Approximate values from a learned model for materials that may not exist (not first-principles results).

ML-DFT-r2SCAN run on rhombohedral Tb3Al [R-3m] finished: modulus of rigidity = 30.0 GPa